junction between In0.375Ga0.625As0.375Sb0.625 and In0.0625Al0.375Ga0.5625As, (001) orientation, at the in-plane lattice constant of GaAs; ML-HSE06 + spin-orbit coupling (remark: this method failed a lab check); valence band offset ΔE_v (positive if lower in In0.0625Al0.375Ga0.5625As) 1.13 eV
Hg0.5Zn0.3125Mg0.1875Se/AlAs0.375Sb0.625 on ZnTe(001); ML-HSE06 + spin-orbit coupling (remark: this method failed a lab check); valence band offset ΔE_v (positive if lower in AlAs0.375Sb0.625) -0.69 eV
Al0.9375Ga0.0625N/In0.125Al0.3125Ga0.5625N on GaN(0001); ML-HSE06 + spin-orbit coupling (remark: this method failed a lab check); valence band offset ΔE_v (positive if lower in In0.125Al0.3125Ga0.5625N) -0.45 eV
junction between In0.25Al0.625Ga0.125As0.25P0.75 and AlSb, (001) orientation, at the in-plane lattice constant of In0.3125Ga0.6875As; ML-HSE06 + spin-orbit coupling (remark: this method failed a lab check); valence band offset ΔE_v (positive if lower in AlSb) -1.08 eV
Al0.6875Ga0.3125P/ZnSe on GaP0.75Sb0.25(110); ML-HSE06 + spin-orbit coupling (remark: this method failed a lab check); valence band offset ΔE_v (positive if lower in ZnSe) 0.21 eV
AlP0.875Sb0.125/In0.4375Al0.5625As on GaP(001); ML-HSE06 + spin-orbit coupling (remark: this method failed a lab check); valence band offset ΔE_v (positive if lower in In0.4375Al0.5625As) -0.50 eV
junction between AlAs and GaP0.3125As0.6875, (001) orientation, at the in-plane lattice constant of AlP; ML-HSE06 + spin-orbit coupling (remark: this method failed a lab check); valence band offset ΔE_v (positive if lower in GaAs0.6875P0.3125) -0.43 eV
junction between Zn0.3125Cd0.125Mg0.5625S0.4375Se0.5625 and Zn0.5625Cd0.4375S0.3125Se0.6875, (110) orientation, at the in-plane lattice constant of InP; ML-HSE06 + spin-orbit coupling (remark: this method failed a lab check); valence band offset ΔE_v (positive if lower in Zn0.5625Cd0.4375S0.3125Se0.6875) -0.49 eV
junction between In0.375Al0.375Ga0.25P0.9375Sb0.0625 and In0.6875Al0.25Ga0.0625As0.4375P0.5625, (001) orientation, at the in-plane lattice constant of Ge; ML-HSE06 + spin-orbit coupling (remark: this method failed a lab check); valence band offset ΔE_v (positive if lower in In0.6875Al0.25Ga0.0625As0.4375P0.5625) -0.20 eV
junction between AlSb and In0.5Al0.1875Ga0.3125As0.5Sb0.5, (110) orientation, at the in-plane lattice constant of GaAs0.3125Sb0.6875; ML-HSE06 + spin-orbit coupling (remark: this method failed a lab check); valence band offset ΔE_v (positive if lower in In0.5Al0.1875Ga0.3125As0.5Sb0.5) -0.01 eV
junction between InP0.6875As0.3125 and Ga0.375Al0.625Sb, (001) orientation, at the in-plane lattice constant of InAs; ML-HSE06 + spin-orbit coupling (remark: this method failed a lab check); valence band offset ΔE_v (positive if lower in Al0.625Ga0.375Sb) -0.55 eV
Ge/Al0.5625Ga0.4375As0.9375P0.0625 on Ge(110); ML-HSE06 + spin-orbit coupling (remark: this method failed a lab check); valence band offset ΔE_v (positive if lower in Al0.5625Ga0.4375As0.9375P0.0625) 1.00 eV
junction between ZnSe0.125S0.875 and In0.125Ga0.875As0.5P0.5, (110) orientation, at the in-plane lattice constant of Zn0.25Mg0.75S; ML-HSE06 + spin-orbit coupling (remark: this method failed a lab check); valence band offset ΔE_v (positive if lower in In0.125Ga0.875As0.5P0.5) -1.23 eV
junction between In0.5Ga0.5As0.9375Sb0.0625 and GaAs, (001) orientation, at the in-plane lattice constant of GaAs0.5625P0.4375; ML-HSE06 + spin-orbit coupling (remark: this method failed a lab check); valence band offset ΔE_v (positive if lower in GaAs) 0.32 eV
junction between Ga0.1875In0.8125As and Mg0.875Hg0.125S, (110) orientation, at the in-plane lattice constant of InP; ML-HSE06 + spin-orbit coupling (remark: this method failed a lab check); valence band offset ΔE_v (positive if lower in Hg0.125Mg0.875S) 1.94 eV
Si0.09375Ge0.90625/GaAs0.625P0.375 on Al0.375Ga0.625As(001); ML-HSE06 + spin-orbit coupling (remark: this method failed a lab check); valence band offset ΔE_v (positive if lower in GaAs0.625P0.375) 0.61 eV
junction between GaSb0.625As0.375 and Ga0.5Al0.5P, (110) orientation, at the in-plane lattice constant of AlAs0.1875P0.8125; ML-HSE06 + spin-orbit coupling (remark: this method failed a lab check); valence band offset ΔE_v (positive if lower in Al0.5Ga0.5P) 1.74 eV
In0.625Ga0.375As0.6875P0.3125/GaAs0.0625Sb0.9375 on InP(001); ML-HSE06 + spin-orbit coupling (remark: this method failed a lab check); valence band offset ΔE_v (positive if lower in GaAs0.0625Sb0.9375) -0.88 eV
junction between GaSb0.5As0.5 and Si, (110) orientation, at the in-plane lattice constant of Si; ML-HSE06 + spin-orbit coupling (remark: this method failed a lab check); valence band offset ΔE_v (positive if lower in Si) 1.11 eV
Hg0.375Cd0.0625Mg0.5625S/GaAs0.625Sb0.375 on InP(001); ML-HSE06 + spin-orbit coupling (remark: this method failed a lab check); valence band offset ΔE_v (positive if lower in GaAs0.625Sb0.375) -1.71 eV
junction between Ga0.5Al0.5Sb and In0.125Al0.875As0.5625Sb0.4375, (001) orientation, at the in-plane lattice constant of GaSb; ML-HSE06 + spin-orbit coupling (remark: this method failed a lab check); valence band offset ΔE_v (positive if lower in In0.125Al0.875As0.5625Sb0.4375) 0.37 eV
junction between Ga0.1875In0.8125As and Al0.6875In0.3125As, (001) orientation, at the in-plane lattice constant of AlAs0.8125P0.1875; ML-HSE06 + spin-orbit coupling (remark: this method failed a lab check); valence band offset ΔE_v (positive if lower in In0.3125Al0.6875As) 0.51 eV
In0.5Al0.125Ga0.375As/In0.6875Ga0.3125As on In0.375Ga0.625As(001); ML-HSE06 + spin-orbit coupling (remark: this method failed a lab check); valence band offset ΔE_v (positive if lower in In0.6875Ga0.3125As) -0.13 eV
junction between InP0.5As0.5 and In0.1875Ga0.8125P0.125Sb0.875, (110) orientation, at the in-plane lattice constant of InP0.5625Sb0.4375; ML-HSE06 + spin-orbit coupling (remark: this method failed a lab check); valence band offset ΔE_v (positive if lower in In0.1875Ga0.8125P0.125Sb0.875) -0.65 eV